Estimates for ideal, clean interfaces

ML-estimated r²SCAN+rVV10 run on Ti6O(0001) [P-31c] grown on V6C5(0001) [P3_112] finished: work of separation W_sep = 6.57 J m-2
ML-estimated r²SCAN+rVV10 run on Ta(110) on TaB(101) (remark: this method has passed no lab check, and failed one on pairs that react) finished: work of separation W_sep = 4.84 J m-2
ML-estimated r²SCAN+rVV10 run on Cr2AlC(10-10) [P6_3/mmc] grown on PdTe(10-10) [P6_3/mmc] finished: work of separation W_sep = 1.38 J m-2
ML-estimated r²SCAN+rVV10 run on Nb3Sn(110) [Pm-3n] grown on PbCl2(100) [Pnma] (remark: this method failed a lab check: work of separation) finished: work of separation W_sep = 1.9 J m-2